At the ML model of a dielectric-dependent hybrid + SOC level, the BaSnO3–SrHfO3 heterointerface on a (001) PrScO3 substrate (remark: this method failed a lab check) shows a band offset VBM(BaSnO3) − VBM(SrHfO3) of -0.2 eV.
According to ML-HSE06, hafnium germanate (HfGeO4) (Cmmm, #65) has a predicted E_gap of 3.7 eV.
According to ML-r2SCAN with HSE06 band edges, GaN (10-10) covered by Hf3Ge2 (remark: this method failed a lab check) has a Schottky barrier Φ_n of 0.7 eV.
According to ML-r²SCAN, Mg2Pd6Ag (P4_2/mnm, #136) has a bulk modulus of 138 GPa.
According to ML-r²SCAN, Na26InNb7O32 (P1, #1) has a formation energy of -2.3 eV/atom.
According to ML-r²SCAN, Ba3(BO3)2 (R-3c) has a modulus of rigidity (G) of 22 GPa.
At the ML-r2SCAN+rVV10 level, PbTiI6 (P-1, #2) shows a predicted E_gap of 1.0 eV.
According to ML-r2SCAN+rVV10, the (10-10) surface of TaVSbTe6 (P-31c) has a specific surface energy of 0.3 J/m^2.
According to ML-r²SCAN, a (0 0 1) slab of Pr4NO3Cl3 (C2, #5) (from the bulk band edges) (remark: 4f levels left out) has an E_vac − E_VBM of 5.7 eV.
At the ML-r2SCAN+rVV10 with HSE06 band edges level, Au (001) bonded to B-type pentoxide-type Ta2O5 (110) shows a Schottky barrier Φ_n of 2.5 eV.
According to ML-r2SCAN+rVV10, a neutral O vacancy in WOS (P-3m1) (O-rich) has an E_f of 4.8 eV.
At the ML-r²SCAN level, TaGa3 (Pmmn, #59) shows a formation energy of -0.2 eV/atom.